AgSbP2O7 (P21/c) by ML-r2SCAN+U shifted to the HSE06 gap -> direct optical absorption onset E_onset at 1 μm⁻¹ 5.04 eV